Fe₈Te₄SeS₃ (Aem2)
functional: ML-r2SCAN+rVV10
average linear thermal expansion coefficient at 300 K: 11.2 ppm/°C

Rh₂TiGa (C2/m)
functional: ML-r2SCAN, quasi-harmonic to first order
mean linear thermal expansion coefficient at 300 K from r2SCAN: 9.3 ppm/°C

MgZrAl₂In₄ (R3̄m)
functional: ML-r2SCAN, quasi-harmonic to first order
mean linear thermal expansion coefficient at 300 K from r2SCAN: 17.8 ppm/°C

In4CO4 (Cmc21)
functional: ML-r2SCAN
average linear thermal expansion coefficient at 300 K: 3.6 ppm/°C